HgCdSeTe (R3m), Li on Hg's site | ML-r2SCAN+rVV10 with HSE06 band edges (remark: further charges may be stable) | acceptor level (1-/0) above Ev: 0.02 eV
AgP3S6 (P2/c), interstitial P | ML-r2SCAN+rVV10 with HSE06 band edges (remark: further charges may be stable) | acceptor level (1-/0) above Ev: 1.38 eV
IrPTe (No. 61), Te vacancy defect | ML-HSE06 (remark: further charges may be stable) | acceptor level (1-/0) above Ev: 1.04 eV
Ca3PCl3 (No. 1), antisite P on the Cl sublattice | ML-HSE06 (remark: further charges may be stable) | acceptor level (1-/0) above Ev: 0.88 eV
LuNiSb (No. 216), Ni-site Al | ML-HSE06 (remark: further charges may be stable) | acceptor level (1-/0) above Ev: 0.28 eV
AlSiSe3 (No. 162), Se-site As | ML-HSE06 (remark: further charges may be stable) | acceptor level (1-/0) above Ev: 1.04 eV
RbDyO2 (No. 166), O-site F | ML-r2SCAN with HSE06 band edges (remark: further charges may be stable; 4f levels left out) | acceptor level (1-/0) above Ev: 5.25 eV
bismuth antimonate (BiSbO4) (No. 15), Sb-site W | ML-DD-RSH-CAM (remark: further charges may be stable) | acceptor level (1-/0) above Ev: 4.48 eV
ordered ZnSe0.5S0.5 (No. 115), Se-site N | ML-HSE06 (remark: further charges may be stable) | acceptor level (1-/0) above Ev: 0.11 eV
AgCd2GaSe4 (I-42m), Li on Cd's site | ML-r2SCAN+rVV10 with HSE06 band edges (remark: further charges may be stable) | acceptor level (1-/0) above Ev: 0.08 eV
ZnGa4Sb4S (No. 160), antisite Sb on the S sublattice | ML-HSE06 (remark: further charges may be stable) | acceptor level (1-/0) above Ev: 0.00 eV
copper indium oxide (CuInO2) (No. 166), In-site Sc | ML-r2SCAN with HSE06 band edges (remark: further charges may be stable) | acceptor level (1-/0) above Ev: 2.25 eV
hafnium(IV) sulfide (HfS2) (No. 166), Hf-site Ti | ML-HSE06 (remark: further charges may be stable) | acceptor level (1-/0) above Ev: 1.57 eV
AgHoCdTe3 (Cmcm), Ag vacancy | ML-DD-RSH-CAM (remark: further charges may be stable; 4f levels left out) | acceptor level (1-/0) above Ev: 0.00 eV
Al4C3 (P-3m1), B on C's site | ML-HSE06 (remark: further charges may be stable) | acceptor level (1-/0) above Ev: 0.12 eV
GeSi2O6 (C2/c), F on O's site | ML-r2SCAN with HSE06 band edges (remark: further charges may be stable) | acceptor level (1-/0) above Ev: 4.40 eV